# Surrogate-model predictions for materials that may not exist

ML-r2SCAN+rVV10 run on P63/mmc vanadium phosphide (10-10)/Fm-3m hafnium carbide (100) finished: work function of the film minus that of the substrate = 0.7 eV
ML-r2SCAN+rVV10 run on Pmmn Cu3Al(100)/P63/mmc holmium(0001) finished: work function of the film minus that of the substrate = 1.5 eV
ML-r2SCAN+rVV10 run on Cmcm Pd3S(001)/Fd-3m LaPt2(111) finished: work function of the film minus that of the substrate = 1.3 eV
ML-r2SCAN+rVV10 run on Fm-3m Ir(110) on R3m NiS(11-20) finished: work function of the film minus that of the substrate = -0.6 eV
ML-r2SCAN+rVV10 run on I41/amd Zr9S2(001)/Pm-3m SrHg(110) finished: work function of the film minus that of the substrate = 0.7 eV
ML-r2SCAN+rVV10 run on I4/mmm indium(001)/Fddd titanium disilicide (111), lattice match 2 finished: work function of the film minus that of the substrate = -0.5 eV
ML-r2SCAN+rVV10 run on P-3m1 Sb2Te(0001)/P63/mmc vanadium aluminum carbide (0001) finished: work function of the film minus that of the substrate = -0.6 eV
ML-r2SCAN+rVV10 run on Pm-3m ThRh3(100)/Cmcm zirconium disilicide (010) finished: work function of the film minus that of the substrate = -0.3 eV
ML-r2SCAN+rVV10 run on P4/nmm ZrS(001) on Pnma TiSi(001), fit 4 finished: work function of the film minus that of the substrate = -0.6 eV
ML-r2SCAN+rVV10 run on Fm-3m TiN(100) on Pnma TiSi(210) finished: work function of the film minus that of the substrate = -1.6 eV
ML-r2SCAN+rVV10 run on P42/mnm iridium oxide (110)/P21/m Ta2Se3(10-1) finished: work function of the film minus that of the substrate = 1.5 eV
ML-r2SCAN+rVV10 run on P63/mmc niobium diselenide (0001)/Fd-3m LaPt2(110) finished: work function of the film minus that of the substrate = 2.5 eV
ML-r2SCAN+rVV10 run on P63/mmc Ti(0001) on P63/mmc Dy(10-10), fit 4 finished: work function of the film minus that of the substrate = 1.3 eV
ML-r2SCAN+rVV10 run on P6/mmm MgB2(0001) on Cmcm FeAl6(001), fit 2 finished: work function of the film minus that of the substrate = 1.5 eV
ML-r2SCAN+rVV10 run on P-62m Pd2Ge(10-11)/P63/mmc Hf3Al3C5(0001) finished: work function of the film minus that of the substrate = 1.7 eV
ML-r2SCAN+rVV10 run on Pm-3m ruthenium aluminide (110)/Pm-3m TiIr3(111) finished: work function of the film minus that of the substrate = -0.3 eV